# Approximate values from a learned model for real and hypothetical materials

Task: estimate the ML-r²SCAN result for NiAs2 on AlP(110).
Answer: interface energy 1.1 J/m²

Q: What does ML-r²SCAN give for tetragonal MgRhPt2B [P4/mmm, no. 123]?
A: The bulk modulus is 201 GPa.